Estimated by a model fitted to DFT

{"compound": "ZrSiO4", "space_group": "I41/amd", "system": "Cl_O-Ta_Zr pair", "method": "ML-predicted HSE06", "E_B (neutral) [eV]": 1.17}
{"compound": "zinc-blende GaSb", "space_group": "F-43m", "system": "Li on the Ga site beside a La atom occupying a Ga site", "method": "ML-estimated HSE06", "fixed-charge binding energy for La_Ga(0) + Li_Ga(-2) → La_Ga–Li_Ga(-2) [eV]": 0.07}
{"compound": "beta-Ga2O3", "space_group": "C2/m", "system": "N on O's site next to Te on O's site", "method": "surrogate HSE06", "binding energy (positive if they attract) (N_O(0) + Te_O(+2) → N_O–Te_O(+2)) [eV]": 1.24}
{"compound": "HfZrO4", "space_group": "Pc", "system": "nearest-neighbor pair of a Si atom occupying a Zr site and La substituting for Zr, an ordered alloy", "method": "ML-HSE06", "binding energy (positive if they attract) (La_Zr(-1) + Si_Zr(-2) → La_Zr–Si_Zr(-3)) [eV]": 0.04}
{"compound": "Ge", "system": "complex of a vanadium interstitial and a F substitutional", "method": "surrogate HSE", "pair binding energy (F_Ge⁻ + vanadium_i⁰ ⇌ (F_Ge–vanadium_i)⁻, positive = bound) [eV]": 2.01}
{"compound": "α-Al2O3", "system": "nearest-neighbour pair of a single Ga atom replacing Al and Na substituting for Al", "method": "ML-estimated HSE06", "association energy for Ga_Al(0) + Na_Al(0) → Ga_Al–Na_Al(0) [eV]": 0.14}
{"compound": "zinc-blende ZnS", "space_group": "F-43m", "system": "nearest-neighbor pair of a zirconium atom occupying a zinc site and substitutional cadmium on the zinc sublattice", "method": "ML-estimated HSE06", "binding energy with the Fermi level at the conduction band's bottom [eV]": 0.18}
{"compound": "hexagonal La2O3", "system": "first-neighbour pair formed by a single Zr atom replacing La and the P_O substitutional defect", "method": "surrogate HSE06", "remark": "shallow levels aren't counted", "+6/+4 thermodynamic level below the CBM [eV]": 3.24}
{"compound": "InGaZnO4", "space_group": "P2/m", "system": "first-neighbour pair formed by I on the O sublattice and Nb at a site normally held by In, an ordered alloy", "method": "surrogate HSE06", "complex binding energy with E_F at the conduction band's bottom [eV]": -0.52}
{"compound": "4H-SiC", "space_group": "P63mc", "system": "Cr_C substitution paired with In substituting for Si", "method": "surrogate HSE06", "fixed-charge binding energy for Cr_C(+2) + In_Si(-1) → Cr_C–In_Si(+1) [eV]": 1.48}
{"compound": "fluorite CaF2", "system": "1NN complex of the F_i defect with Zn on the Ca sublattice", "method": "surrogate HSE06", "binding energy evaluated at the conduction band's bottom [eV]": -0.47}
{"compound": "beta-Si3N4", "system": "Te on N's site next to Ti on Si's site", "method": "ML-estimated HSE06", "binding energy (Fermi level at the conduction band's bottom) [eV]": 0.4}
{"compound": "HfO2", "space_group": "Pca21", "system": "interstitial Br diffusion, polar orthorhombic, charge +3", "method": "ML-r2SCAN", "migration barrier [eV]": 1.6}
{"compound": "bixbyite In2O3", "system": "K substituting for In next to the In vacancy", "method": "surrogate HSE06", "binding energy of the -2 complex [eV]": 1.25}
{"compound": "sinoite (Si2N2O)", "system": "Hf_Si-Ni_Si pair", "method": "ML-predicted HSE06", "binding energy of the complex formed via Hf_Si(0) + Ni_Si(-1) → Hf_Si–Ni_Si(-1) [eV]": 0.25}
{"compound": "rutile SnO2", "system": "substitutional Al on the Sn sublattice paired with a K atom occupying a Sn site", "method": "estimated HSE06", "complex binding energy for total charge -2 [eV]": 0.86}
{"compound": "GeO2", "space_group": "P42/mnm", "system": "Co migration by the interstitial mechanism, rutile, charge +3", "method": "estimated HSE06", "migration enthalpy [eV]": 2.25}
{"compound": "ZnTe", "space_group": "F-43m", "system": "Ge on Zn's site next to interstitial K", "method": "ML-estimated HSE06", "binding energy (positive if they attract) (Fermi level at the conduction band's bottom) [eV]": 0.25}
{"compound": "2H-WS2", "space_group": "P63/mmc", "system": "Mg_W substitution beside C replacing a S atom", "method": "ML-estimated HSE06", "binding energy of the complex formed via C_S(-1) + Mg_W(-2) → C_S–Mg_W(-3) [eV]": -0.38}
{"compound": "wurtzite AlN", "space_group": "P63mc", "system": "Cl_N-Li_Al pair", "method": "ML-predicted HSE06", "binding energy (positive if they attract) (Cl_N(+2) + Li_Al(0) → Cl_N–Li_Al(+2)) [eV]": 1.44}
{"compound": "In0.5Ga0.5As, with In and Ga in alternate (001) planes (the real alloy is mostly random)", "system": "Ag_Ga-Sb_In pair", "method": "ML-predicted HSE06", "stabilization energy of the pair in Ag_Ga(-2) + Sb_In(+2) → Ag_Ga–Sb_In(0) [eV]": 1}
{"compound": "wurtzite ZnO", "system": "F dopant on an O site paired with vanadium in an interstitial position", "method": "ML-predicted HSE06", "remark": "shallow levels aren't counted", "(0/2+) level relative to the valence band maximum [eV]": 2.43}
{"compound": "Si", "space_group": "Fd-3m", "system": "migration of interstitial Be, diamond-cubic, charge 0", "method": "ML-estimated HSE06", "hopping barrier for long-range diffusion [eV]": 0.56}
{"compound": "YOF", "space_group": "R-3m", "system": "interstitial C diffusion, rhombohedral, charge +2", "method": "estimated r2SCAN", "diffusion barrier [eV]": 1.22}
{"compound": "α-quartz SiO2", "space_group": "P3221", "system": "F occupying one O site in the first coordination shell of Ba on the Si sublattice", "method": "estimated HSE06", "complex binding energy for total charge +2 [eV]": 1.74}
{"compound": "baddeleyite (ZrO2)", "system": "one Ti atom in place of a host Zr atom paired with an interstitial Mn atom at nearest-neighbour distance", "method": "surrogate HSE06", "reaction energy gain for Ti_Zr(0) + Mn_i(+2) → Ti_Zr–Mn_i(+2) [eV]": 0.47}
{"compound": "c-BN", "system": "1NN complex of Ag on the B sublattice with Fe on the B sublattice", "method": "ML-estimated HSE06", "remark": "shallow levels aren't counted", "E(-2/-3) − E_VBM [eV]": 5.41}
{"compound": "wurtzite BeO", "system": "Br(i) in the +1 charge state", "method": "surrogate r2SCAN", "migration energy [eV]": 1.81}
{"compound": "cubic Y2O3", "system": "Sb on Y's site next to Sc on Y's site", "method": "ML-HSE06", "binding energy (positive if they attract) (between neutral defects) [eV]": 0.18}
{"compound": "cubic diamond (C)", "system": "Li_C-Be_i pair", "method": "estimated HSE06", "binding energy of the complex formed via Li_C(-1) + Be_i(+1) → Li_C–Be_i(0) [eV]": 4.32}
{"compound": "SiGe, ordered as zinc blende (the real alloy is random)", "system": "B on Si's site next to C on Ge's site", "method": "ML-estimated HSE06", "charge-conserving binding energy for B_Si(-1) + C_Ge(0) → B_Si–C_Ge(-1) [eV]": -0.48}
{"compound": "wurtzite GaN", "space_group": "P63mc", "system": "extra, interstitial lithium atom beside germanium replacing a gallium atom", "method": "ML-HSE06", "binding energy of the complex formed via Ge_Ga(+1) + Li_i(+1) + 2 e⁻ → Ge_Ga–Li_i(0) [eV]": -0.47}